Formula & Symmetry & Case & Theory & Remark & Result \\
\hline
β-AlIn$_x$Ga$_{1-x}$O$_3$ (x = 0.5)/β-(In$_x$Ga$_{1-x}$)$_2$O$_3$ (x = 0.125) heterojunction, strained to β-Ga$_2$O$_3$ ($\bar{2}$01) & - & - & an ML model of a dielectric-dependent hybrid + spin-orbit coupling & this method failed a lab check & electron barrier from the first layer into the second -0.3 eV \\
Cu$_4$Sc$_3$GaO$_8$ & P6$_3$/mmc, #194 & T/K = 300 & ML-r2SCAN+U & - & isotopically pure lattice thermal conductivity 14 W/(m K) \\